ML-r2SCAN+rVV10 with HSE06 band edges gives the CaMg2Sb2(0001)/BaGeO3(001) heterointerface a valence-band offset (CaMg2Sb2 minus BaGeO3) of 4.63 eV.